Properties predicted by machine learning for possibly hypothetical materials.

Calculations on ZnNi₃ in Pm3̄m with ML-r2SCAN yield a room-temperature resistivity of 6 μΩ cm.
With an ML model of the study of adsorption in HSE06 (starting from r²SCAN's structures), we obtain for a (100) slab of TaP₄Se₈ in F4̄3m a hydrogen adsorption energy calculated with the HSE06 hybrid functional of -0.1 eV.
With ML-r2SCAN, we obtain for Ir₃Rh₃W₂ in Amm2 a bulk modulus of 343 GPa.
Calculations on RhY₂B₁₀ in Pbam with ML-PBEsol+SOC yield a room-temperature resistivity of 33 μΩ cm.
Calculations on amorphous Sn₃₄.₆O₅₇.₅N₇.₈ with an ML model of a learned potential yield a specific mass of 4.9 g/cm³.
Calculations on the ErSb–β-Ga₂O₃ (2̄01) interface with ML-r²SCAN with HSE06 band edges (remark: this method failed a lab check; 4f levels left out) yield an n-type barrier height of -0.1 eV.
Calculations on a (101) slab of Cr₄Ta₆CaO₂₂ in Pnna (from the bulk band edges) with ML-r2SCAN yield an ionisation energy of 6.2 eV.
With an ML model of a dielectric-dependent hybrid+SOC, we obtain for a NaTaO₃/Ba₀.₅Pb₀.₅TiO₃ heterostructure, pseudomorphic on KTaO₃(001) (remark: this method failed a lab check) a valence band lineup (NaTaO₃ measured from Ba₀.₅Pb₀.₅TiO₃) of -1.0 eV.
Calculations on AlN (112̄0) with a Fe (110) overlayer with ML-r²SCAN+rVV10 (remark: this method failed a lab check) yield a work of separation of 2.5 J m⁻².
With ML-r2SCAN, we obtain for ThAc₂CaN₄ in I4/mmm an effective hole mass of 0.6 m₀.
With ML-r2SCAN, we obtain for In₃Cr₁₂Ba in Pmmm an estimated band-gap energy of 0.0 eV.
With ML-r2SCAN, we obtain for Sr₂Lu₃BeSi₆IrRu₆ in Pmm2 an estimated band-gap energy of 0.0 eV.
Calculations on DyAlV7Te2Ir2 in Pm-3m with ML-r2SCAN yield a modulus of rigidity (G) of 78 GPa.
With ML-r²SCAN+rVV10, we obtain for ordered Sr₀.₆₂₅Ca₀.₃₇₅Te in R3̄m a modulus of rigidity (G) of 25 GPa.
With ML-r2SCAN, we obtain for La₃PbAsO₈ in Cmcm (temperature: 300 K) a phonon thermal conductivity of the isotopically pure crystal of 2.0 W/(m K).
Calculations on ScGa on ZnO(0001) with ML-r2SCAN yield a specific interfacial energy of -5.4 J m⁻².
With ML-r²SCAN with HSE06 band edges, we obtain for Ca on Cs's site in Cs2U3HfO12 in R-3m (remark: further charges may be stable) a (1+/0) donor level above the valence band of 2.7 eV.
Calculations on amorphous Ge24S19Se57 with an ML model of a learned potential yield a specific mass of 3.5 g/cm³.
With ML-r2SCAN, we obtain for AlAg₂NaF₆ in R3̄ an effective hole mass of 17 m₀.
Calculations on ordered CsZnAs₀.₅P₀.₅ in P4mm with ML-HSE06 yield an estimated band-gap energy of 0.9 eV.
With ML-r2SCAN, we obtain for the (102) surface of Mn32Al3Ga in P21/c a DFT-r2SCAN adsorption energy of atomic fluorine of -1.7 eV.
Calculations on CuNa₂P₂O₇ in P2₁/c with ML-HSE06 yield an estimated band-gap energy of 4.3 eV.
With ML-r²SCAN+U, we obtain for W7O18(AsO4)2 in P321 (remark: without LO-TO splitting) a highest Γ-point phonon frequency of 1127 1/cm.
With ML-r²SCAN+rVV10, we obtain for Au₂CSe in P1̄ a modulus of rigidity (G) of 16 GPa.